Machine-learning estimates, not calculations

Within surrogate r²SCAN+rVV10, a cubic MgAu (110)/orthorhombic Cr₃C (010) stack is found to have an ideal work of separation of 3.29 J m-2. Within surrogate r²SCAN+rVV10, a trigonal titanium disulfide (0001)/cubic germanium telluride (100) stack is found to have an ideal work of separation of 0.41 J m-2. Within surrogate r²SCAN+rVV10, a tetragonal V₃S (110)/cubic PrHg (110) stack is found to have an ideal work of separation of 2.09 J m-2. a tetragonal copper dialuminide (211)/hexagonal Ta₂GaC (0001) stack was studied in surrogate r²SCAN+rVV10, where its ideal work of separation equals 4.07 J m-2. a cubic Nb₃Te (100)/orthorhombic Cu₃Al (001) stack was studied in surrogate r²SCAN+rVV10, where its ideal work of separation equals 3.03 J m-2. Within surrogate r²SCAN+rVV10, a cubic ruthenium aluminide (100)/orthorhombic V₂B₃ (111) stack is found to have an ideal work of separation of 5.42 J m-2. a tetragonal ditantalum silicide (112)/rhombohedral ferric oxide (0001) stack was studied in surrogate r²SCAN+rVV10 (remark: this method failed a lab check: work of separation), where its ideal work of separation equals 3.54 J m-2. Within surrogate r²SCAN+rVV10, P6/mmm FeSn(10-10) on R-3m TlSbTe2(0001) (remark: this method failed a lab check: work of separation) is found to have an ideal work of separation of 0.67 J m-2. Within surrogate r²SCAN+rVV10, Cmcm TaB(010) on Fm-3m LiH(100) (remark: this method failed a lab check: work of separation) is found to have an ideal work of separation of 1.83 J m-2. a rhombohedral lithium niobate (112̄0)/rhombohedral MgPdF₆ (112̄0) stack was studied in surrogate r²SCAN+rVV10, where its ideal work of separation equals 0.69 J m-2. iridium oxide (101) (rutile structure) covered by lead (111) was studied in surrogate r²SCAN+rVV10 (remark: this method has passed no lab check, and failed one on pairs that react), where its ideal work of separation equals 1.62 J m-2. a cubic thorium monotelluride (111)/cubic ZrIr₃ (100) stack was studied in surrogate r²SCAN+rVV10, where its ideal work of separation equals 4.14 J m-2. an orthorhombic Pd₃Te₂ (010)/rhombohedral NaInS₂ (101̄4) stack was studied in surrogate r²SCAN+rVV10 (remark: this method failed a lab check: work of separation), where its ideal work of separation equals 0.96 J m-2. Within surrogate r²SCAN+rVV10, a tetragonal MnPd (101)/trigonal lanthanum oxysulfide (0001) stack (remark: this method failed a lab check: work of separation) is found to have an ideal work of separation of 1.26 J m-2. P-1 Nb2Se9(001) on Pbca PdSe2(001) was studied in surrogate r²SCAN+rVV10, where its ideal work of separation equals 0.24 J m-2. Within surrogate r²SCAN+rVV10, a hexagonal niobium diselenide (0001)/tetragonal germanium dioxide (101) stack (remark: this method failed a lab check: work of separation) is found to have an ideal work of separation of 0.29 J m-2. an orthorhombic indium monosulfide (010)/rhombohedral KSmS₂ (101̄1) stack was studied in surrogate r²SCAN+rVV10, where its ideal work of separation equals 0.58 J m-2. a tetragonal NbGa₃ (001)/orthorhombic molybdenum digermanide (101) stack was studied in surrogate r²SCAN+rVV10, where its ideal work of separation equals 2.78 J m-2. Within surrogate r²SCAN+rVV10, a tetragonal yttrium tetraboride (100)/cubic zinc selenide (111)B stack (remark: this method failed a lab check: work of separation) is found to have an ideal work of separation of 1.4 J m-2. a cubic SrPd₂ (100)/tetragonal FeNi (100) stack was studied in surrogate r²SCAN+rVV10, where its ideal work of separation equals 2.68 J m-2. Within surrogate r²SCAN+rVV10, P4/nmm SrHCl(001) on P4/nmm AgLaOS(102) is found to have an ideal work of separation of 0.67 J m-2. SnO2-terminated barium stannate (001) (cubic perovskite structure) covered by sodium (110) was studied in surrogate r²SCAN+rVV10 (remark: this method failed a lab check: a work of adhesion's change between two substrates), where its ideal work of separation equals 1.83 J m-2. a tetragonal Zr₅Te₄ (100)/titanium disilicide (010) (Cmcm) stack was studied in surrogate r²SCAN+rVV10, where its ideal work of separation equals 1.12 J m-2. Within surrogate r²SCAN+rVV10, a cubic holmium monosulfide (100)/cubic potassium sulfide (110) stack (remark: this method failed a lab check: work of separation) is found to have an ideal work of separation of 0.58 J m-2.